Estimates for ideal, clean interfaces

We ran estimated r2SCAN+rVV10 on rhombohedral CdCN2(01-12)/tetragonal ZnP2(001) and found that its work per unit area to separate the interface into two free surfaces is 0.67 J/m².
When tetragonal ZrH2(101)/tetragonal BaTiO3(110) is calculated with estimated r2SCAN+rVV10 (remark: this method failed a lab check: work of separation), the work per unit area to separate the interface into two free surfaces is 1.45 J/m².
When orthorhombic ScGe(001)/cubic V3Sb(110) is calculated with estimated r2SCAN+rVV10, the work per unit area to separate the interface into two free surfaces is 3.59 J/m².
When I41md TaP(101) on Pm-3m ZrRu(100) is calculated with estimated r2SCAN+rVV10, the work per unit area to separate the interface into two free surfaces is 4.52 J/m².
We ran estimated r2SCAN+rVV10 on trigonal Hf2N2S(0001)/orthorhombic CaSO4(100) and found that its work per unit area to separate the interface into two free surfaces is 0.77 J/m².
When hexagonal YB2(10-11)/rhombohedral Al2O3(01-12) is calculated with estimated r2SCAN+rVV10 (remark: this method failed a lab check: work of separation), the work per unit area to separate the interface into two free surfaces is 1.83 J/m².
We ran estimated r2SCAN+rVV10 on rhombohedral Ba3Nb2O8(01-12)/rhombohedral Ba3As2O8(01-12) and found that its work per unit area to separate the interface into two free surfaces is 1.66 J/m².
We ran estimated r2SCAN+rVV10 on P42/mnm IrO2(110) on Fm-3m Pb(100) and found that its work per unit area to separate the interface into two free surfaces is 1.81 J/m².
We ran estimated r2SCAN+rVV10 on I4/m Zr5Te4(110) on P-3m1 Er2O2Se(0001) (remark: this method failed a lab check: work of separation) and found that its work per unit area to separate the interface into two free surfaces is 1.01 J/m².
We ran estimated r2SCAN+rVV10 on Zr(0001) on Ta-terminated TaN(0001) (ε-TaN type) (remark: this method has passed no lab check, and failed one on pairs that react) and found that its reversible work per unit area to separate the interface into two free surfaces is 4.74 J/m².
We ran estimated r2SCAN+rVV10 on cubic SrHg(100)/cubic TmAu(110) and found that its work per unit area to separate the interface into two free surfaces is 1.66 J/m².
We ran estimated r2SCAN+rVV10 on monoclinic MoTe2(001)/monoclinic NbSb2(001) and found that its work per unit area to separate the interface into two free surfaces is 1.19 J/m².
When Pm-3m ZrIr3(111) on P42/mnm MoO2(100) is calculated with estimated r2SCAN+rVV10, the work per unit area to separate the interface into two free surfaces is 2.7 J/m².
When P4/mmm CoPt(101) on P-3m1 PtTe2(0001) is calculated with estimated r2SCAN+rVV10, the work per unit area to separate the interface into two free surfaces is 1.62 J/m².
When Ir(111) on fluorite-type SrF2(111) is calculated with estimated r2SCAN+rVV10 (remark: this method failed a lab check: a work of adhesion's change between two substrates), the reversible work per unit area to separate the interface into two free surfaces is 0.56 J/m².
We ran estimated r2SCAN+rVV10 on tetragonal SrTiN2(001)/orthorhombic LaRhO3(001) and found that its work per unit area to separate the interface into two free surfaces is 1.25 J/m².
We ran estimated r2SCAN+rVV10 on I-42d ZnSnP2(110) on Fm-3m Mg2Ge(110) and found that its work per unit area to separate the interface into two free surfaces is 1.38 J/m².
We ran estimated r2SCAN+rVV10 on In(101) on MnP-type PtSi(111) (remark: this method has passed no lab check, and failed one on pairs that react) and found that its reversible work per unit area to separate the interface into two free surfaces is 1.74 J/m².
When hexagonal Nd(0001)/orthorhombic SrSi6N8(110) is calculated with estimated r2SCAN+rVV10 (remark: this method failed a lab check: work of separation), the work per unit area to separate the interface into two free surfaces is 2.66 J/m².
We ran estimated r2SCAN+rVV10 on R-3m CuCrO2(1-102) on F-43m CdS(100) and found that its work per unit area to separate the interface into two free surfaces is 0.79 J/m².
We ran estimated r2SCAN+rVV10 on P-62m Pt2Ge(11-21) on Cmcm ScGe(001) and found that its work per unit area to separate the interface into two free surfaces is 3.15 J/m².
We ran estimated r2SCAN+rVV10 on hexagonal MoSe2(0001)/cubic Ge(111) and found that its work per unit area to separate the interface into two free surfaces is 0.5 J/m².
We ran estimated r2SCAN+rVV10 on cubic CoSi(100)/cubic Ca3SnO(100) (remark: this method failed a lab check: work of separation) and found that its work per unit area to separate the interface into two free surfaces is 1.34 J/m².
We ran estimated r2SCAN+rVV10 on tetragonal Ti4O5(001)/tetragonal Pt3Ge(101) and found that its work per unit area to separate the interface into two free surfaces is 2.74 J/m².
We ran estimated r2SCAN+rVV10 on monoclinic MoTe2(001)/rhombohedral KNO3(11-20) (remark: this method failed a lab check: work of separation) and found that its work per unit area to separate the interface into two free surfaces is 0.21 J/m².
We ran estimated r2SCAN+rVV10 on cubic Cu3Au(111)/hexagonal Nb4AlC3(0001) and found that its work per unit area to separate the interface into two free surfaces is 3.89 J/m².
We ran estimated r2SCAN+rVV10 on orthorhombic Fe3Al2Si4(010)/monoclinic Hf2Te(100) and found that its work per unit area to separate the interface into two free surfaces is 2.48 J/m².
When orthorhombic PtGe2(010)/InSe(0001) [P63/mmc] is calculated with estimated r2SCAN+rVV10 (remark: this method failed a lab check: work of separation), the work per unit area to separate the interface into two free surfaces is 0.3 J/m².
When tetragonal CuAl2(110)/orthorhombic PdGe(101) is calculated with estimated r2SCAN+rVV10, the work per unit area to separate the interface into two free surfaces is 2.29 J/m².
We ran estimated r2SCAN+rVV10 on rhombohedral Bi2Te2S(0001)/cubic CsF(100) and found that its work per unit area to separate the interface into two free surfaces is 0.19 J/m².
We ran estimated r2SCAN+rVV10 on cubic Ni3Si(100)/orthorhombic Bi2TeO6(010) (remark: this method failed a lab check: work of separation) and found that its work per unit area to separate the interface into two free surfaces is 2.58 J/m².
When Fm-3m Cu(111) on R-3m CuCrO2(1-102) is calculated with estimated r2SCAN+rVV10 (remark: this method failed a lab check: work of separation), the work per unit area to separate the interface into two free surfaces is 1.46 J/m².